# Values estimated by a neural network for real and hypothetical materials (not first-principles results)

Formula & Space group & System & Theory & Remark & Result \\
\hline
NiBi2/GaSb(110) interface & - & - & ML-r2SCAN & - & interfacial energy σ 0.44 J/m² \\
Ge16Te14SeS & R3m, No. 160 & Te antisite on the Se site (TeSe) & ML-r2SCAN+rVV10 with HSE06 band edges & further charges may be stable & ε(+/0) − Ev 0.01 eV \\
SrHfO3/BiScO3 heterostructure grown on BaSn0.25Ti0.75O3(001) & - & - & an ML model of a dielectric-dependent hybrid + SOC & this method failed a lab check & valence-band offset (first layer minus the second layer) -1.34 eV \\
Ba8La15TiO32 & C2/m & - & ML-r2SCAN & - & electron effective mass 1.02 m_e \\